Approximate values from a learned model (not first-principles results)

BaPd2GaAl2 in Cmcm, (150) surface by ML-RPBE → E_ads(H) from RPBE -0.2 eV